Task: estimate the ML-r2SCAN result for Zr2Ga on ZnS(110).
Answer: interface energy per unit area -0.40 J/m²

Task: estimate the ML-r2SCAN result for the Ru2P/AlSb(110) interface.
Answer: interface energy per unit area 0.58 J/m²

Q: What does ML-r2SCAN give for the PdSn4/β-Ga2O3(-201) interface?
A: The interface energy per unit area is 1.00 J/m².

Task: estimate the ML-r2SCAN result for the NbRh3/InGaAs2(001) interface.
Answer: interface energy per unit area 0.73 J/m²

Q: What does ML-r2SCAN give for the YSb/O-terminated diamond(100) interface?
A: The interface energy per unit area is -3.98 J/m².

Q: What does ML-r2SCAN give for the ZrRu/GaAs(110) interface?
A: The interface energy per unit area is 0.67 J/m².

Task: estimate the ML-r2SCAN result for the TiIr/InP(100) interface.
Answer: interface energy per unit area 0.42 J/m²

Task: estimate the ML-r2SCAN result for the PdSn3/Si(111) interface, with Li segregated at the interface.
Answer: interface energy per unit area 0.36 J/m²

Q: What does ML-r2SCAN give for the YSn3/InAlAs2(001) interface?
A: The interface energy per unit area is -0.05 J/m².

Task: estimate the ML-r2SCAN result for the Pt3In/AlGaSb2(110) interface.
Answer: interface energy per unit area -0.49 J/m²

Task: estimate the ML-r2SCAN result for Na on α-Ga2O3(0001).
Answer: interface energy per unit area -2.25 J/m²

Q: What does ML-r2SCAN give for CaAg on O-terminated diamond(110)?
A: The interface energy per unit area is -1.20 J/m².